Neural-network predictions:

Formula	Space group	Functional	Formation energy [eV per atom]
aluminum gallium bismuth sulfide AlGa$_{4}$BiS$_{9}$	#4	ML-r²SCAN+rVV10	-0.8
BaHf$_{4}$N$_{7}$Ni$_{2}$Sr	#1	ML-r²SCAN	-1.4
Co$_{6}$Ga$_{10}$La$_{4}$Ni$_{3}$Rh$_{2}$	#10	ML-GGA-PBEsol	-0.5
LiYBi	P21/m	ML-r²SCAN	-0.8
Cu$_{5}$Er$_{3}$Fe$_{12}$Ge$_{9}$La$_{2}$	#99	ML-r²SCAN	-0.3
monoclinic Ca$_8$CeTh$_2$GeP$_8$	C2/m	ML-r²SCAN+rVV10	-1.4
C$_{4}$H$_{3}$BrO$_{4}$	#2	ML-r²SCAN+rVV10	-0.6
Ca$_{2}$Ga$_{8}$Fe$_{6}$Ag intermetallic	#12	ML-r²SCAN	-0.2